Calculated results with some random noise added

approximate hybrid DFT (HSE06) gives the carbon-magnesium pair (C_i–Mg_Si) in 4H-carborundum (remark: Mg_Si–C_i(+2) can rearrange into a lower defect; Mg_Si–C_i can rearrange into a lower defect) a binding energy (positive if they attract) (Mg_Si(0) + C_i(+2) → Mg_Si–C_i(+2)) of 2.53 eV.
approximate hybrid DFT (HSE06) gives the hafnium-calcium pair (Hf_Zr–Ca_Zr) in m-zirconium oxide (remark: the host may rearrange around Ca_Zr–Hf_Zr(0); the host may rearrange around Ca_Zr(0)) a binding energy (positive if they attract) (Ca_Zr(0) + Hf_Zr(0) → Ca_Zr–Hf_Zr(0)) of -0.36 eV.
approximate hybrid DFT (HSE06) gives the yttrium-nitrogen pair (Y_Zr–N_O) in ordered Hf0.5Zr0.5O2 [Pc, monoclinic] (ordered arrangement of the alloy atoms) a binding energy (positive if they attract) (N_O(+3) + Y_Zr(-1) → N_O–Y_Zr(+2)) of 0.81 eV.
approximate hybrid DFT (HSE06) gives the fluorine-zirconium pair (F_i–Zr_Si) in alpha-quartz silicon(IV) oxide (remark: Zr_Si–F_i(+1) can rearrange into a lower defect; Zr_Si–F_i can rearrange into a lower defect; the host may rearrange around Zr_Si–F_i(+1); F_i(+1) can rearrange into a lower defect; F_i can rearrange into a lower defect) a binding energy (positive if they attract) (Zr_Si(0) + F_i(+1) → Zr_Si–F_i(+1)) of 1.11 eV.
approximate hybrid DFT (HSE06) predicts that C on B's site next to Mg on B's site in h-BN [P63/mmc] has a binding energy (positive if they attract) (C_B(+1) + Mg_B(0) → C_B–Mg_B(+1)) of 0.89 eV.
approximate hybrid DFT (HSE06) gives the vacancy-tin pair (V_As–Sn_Ga) in gallium monoarsenide (GaAs) (remark: Sn_Ga–v_As can rearrange into a lower defect; v_As can rearrange into a lower defect) a binding energy (positive if they attract) (Sn_Ga(+1) + v_As(-1) → Sn_Ga–v_As(0)) of 0.63 eV.
approximate hybrid DFT (HSE06) gives the lithium-lithium pair (Li_Al–Li_Al) in aluminium nitride (AlN) (remark: Li_Al–Li_Al can rearrange into a lower defect) a binding energy (positive if they attract) (Fermi level at mid-gap) of -1.59 eV.
approximate hybrid DFT (HSE06) gives As on Te's site next to a vacancy of Cd in zinc-blende CdTe [F-43m] (remark: As_Te–v_Cd can rearrange into a lower defect) a binding energy (positive if they attract) (As_Te(-1) + v_Cd(-1) → As_Te–v_Cd(-2)) of 0.28 eV.
approximate hybrid DFT (HSE06) predicts that Ta on Sn's site next to a vacancy of O in rutile SnO2 [P42/mnm] has a binding energy (positive if they attract) (Ta_Sn(+1) + v_O(+2) → Ta_Sn–v_O(+3)) of -1.04 eV.
approximate hybrid DFT (HSE06) gives the zirconium-carbon pair (Zr_Al–C_O) in alpha-aluminium oxide [R-3c, rhombohedral] a binding energy (positive if they attract) (C_O(+1) + Zr_Al(+1) → C_O–Zr_Al(+2)) of -0.13 eV.
approximate hybrid DFT (HSE06) predicts that the oxygen-hydrogen pair (O_i–H_i) in cubic yttrium(III) oxide [Ia-3, cubic] has a binding energy (positive if they attract) (H_i(+1) + O_i(-2) → H_i–O_i(-1)) of 1 eV.
approximate hybrid DFT (HSE06) gives the hydrogen-nitrogen pair (H_i–N_P) in indium monophosphide (InP) a binding energy (positive if they attract) (N_P(0) + H_i(+1) → N_P–H_i(+1)) of 1.57 eV.